Predictions of a model fitted to DFT for materials that may not exist

Formula, Method, Spacing [Å]
iron(110) on a barium oxide (110) (rock salt structure) substrate, ML-r2SCAN+rVV10, 2.00
Nb(110) on W2C(111) (ζ-Fe2N structure), ML-r2SCAN+rVV10, 1.53
cadmium(0001) on a tungsten monoboride (112) (α-MoB structure) substrate, ML-r2SCAN+rVV10, 2.28
scandium(0001) on a hafnium disilicide (111) (C49 structure) substrate, ML-r2SCAN+rVV10, 1.66